Calculated results with some random noise added

monoclinic HfO2 [P21/c], Mg_Hf-Cu_i complex by approximate HSE06 => fixed-charge binding energy (q = -3) -0.04 eV